silicon(IV) oxide in P3_221, tin at the silicon position | ML-HSE06 (remark: further charges may be stable) | transition level above valence band (0/-1) 6.31 eV
NO4Tb in I4_1/amd, vacant oxygen site | ML-HSE06 (remark: further charges may be stable; 4f levels left out) | transition level above valence band (0/-1) 4.86 eV
GaAl3N4 in Pm, Zn on Ga's site | ML-HSE06 (remark: further charges may be stable) | transition level above valence band (0/-1) 0.75 eV
copper aluminium ditelluride in I-42d, magnesium at the aluminum position | ML-r²SCAN+rVV10 with HSE06 band edges (remark: further charges may be stable) | transition level above valence band (0/-1) 0.05 eV
wurtzite-derived N4WZn3, lithium at the zinc position | ML-HSE06 (remark: further charges may be stable) | transition level above valence band (0/-1) 0.18 eV
As9Ca2Mg4P3Si6 in Ccc2, vacant arsenic site | ML-HSE06 (remark: further charges may be stable) | transition level above valence band (0/-1) 1.02 eV
C7H8N2 in I-4, carbon antisite on the hydrogen site | ML-r²SCAN with HSE06 band edges (remark: further charges may be stable) | transition level above valence band (0/-1) 2.98 eV
Hf2O6Ti in C2/m, aluminum at the titanium position | ML-r²SCAN+rVV10 with HSE06 band edges (remark: further charges may be stable) | transition level above valence band (0/-1) 1.03 eV
In2O7Ti2 in C2/m, magnesium at the indium position | ML-r²SCAN with HSE06 band edges (remark: further charges may be stable) | transition level above valence band (0/-1) 1.09 eV
Cu2KNbSe4 in Ama2, holmium at the copper position | ML-DD-RSH-CAM (remark: further charges may be stable; 4f levels left out) | transition level above valence band (0/-1) 2.48 eV
Ca5Ge3O11 in P-1, carbon at the oxygen position | ML-HSE06 (remark: further charges may be stable) | transition level above valence band (0/-1) 2.79 eV